Surrogate-model predictions

wurtzite GaN, nearest-neighbor pair of Hf at a Ga site and a Cd_Ga substitution
functional: ML-predicted HSE06
binding energy of the neutral pair: 3.29 eV

InGaZnO4 in P2/m, Ca_In-V_Zn complex, an ordered alloy
functional: ML-predicted HSE06
binding energy (attraction positive) for Ca_In(-1) + v_Zn(+1) → Ca_In–v_Zn(0): 0.58 eV

AlN, pair made of zinc replacing aluminum and vanadium at an interstitial site
functional: ML-HSE06
E_bind (energy cost of separating the pair) for Zn_Al⁻¹ + vanadium_i⁺² → (Zn_Al–vanadium_i)⁺¹: 1.57 eV

C in Fd-3m, Ti at a site normally held by C next to the Be_C substitutional defect
functional: ML-HSE06
fixed-charge binding energy for Be_C(0) + Ti_C(0) → Be_C–Ti_C(0): 4.03 eV

corundum (Al2O3), nearest-neighbour configuration of one Ag atom in place of a host Al atom and Ti on the Al sublattice
functional: estimated HSE06
binding energy (positive if they attract) (Ag_Al(+1) + Ti_Al(+1) → Ag_Al–Ti_Al(+2)): -0.11 eV

o-HfO2 in Pca21, nearest-neighbour configuration of an extra C atom between lattice sites and one B atom in place of a host Hf atom
functional: ML-estimated HSE06
binding energy (positive if they attract) (B_Hf(-2) + C_i(-2) → B_Hf–C_i(-4)): 1.06 eV

low quartz (SiO2), nearest-neighbor pair of a vacant silicon site and beryllium replacing a silicon atom
functional: surrogate HSE06
fixed-charge binding energy for Be_Si(-2) + v_Si(0) → Be_Si–v_Si(-2): 1.24 eV

Hf0.5Zr0.5O2 in hafnia's polar orthorhombic form, with Hf and Zr in alternate (001) planes, interstitial K atom directly beside Ta occupying one Hf site
functional: ML-HSE06
binding energy (positive if they attract) (Fermi level at the host's own trapped hole's level): 0.02 eV

monoclinic ZrO2, lithium substituting for zirconium paired with substitutional selenium on the oxygen sublattice
functional: surrogate HSE06
association energy for Li_Zr(-1) + Se_O(0) → Li_Zr–Se_O(-1): 2.98 eV

4H-SiC, Bi occupying one C site immediately neighbouring the Mn interstitial
functional: ML-predicted HSE06
E_B (neutral): 0.92 eV

bulk 2H-MoS2, complex of the Cl_S substitutional defect and one C atom in an interstitial position at nearest-neighbour separation
functional: ML-HSE06
binding energy (positive if they attract) (Cl_S(0) + C_i(0) → Cl_S–C_i(0)): 0.78 eV

diamond cubic elemental silicon, defect pair of a vanadium interstitial and a copper interstitial
functional: ML-estimated hybrid DFT (HSE06)
pairing energy for neutral pair from neutral constituents (energy released on pairing): 0.93 eV

CuAu-I ordered InGaAs2 in P-4m2, Li_Ga-F_i pair, an ordered alloy
functional: ML-predicted HSE06
binding energy with the Fermi level at the valence band's top: 1.09 eV

cubic BN, Cl on N's site next to interstitial N
functional: ML-estimated HSE06
fixed-charge binding energy (q = +1): 2.92 eV

anatase TiO2, complex of a Li_Ti substitution and Si on the Ti site
functional: ML-predicted HSE06
binding energy (positive if they attract) (Fermi level at the conduction band's bottom): 0.33 eV

bulk 2H-WS2, F_i-N_i pair
functional: ML-HSE06
binding energy (attraction positive) for F_i(-1) + N_i(+1) → F_i–N_i(0): 1.06 eV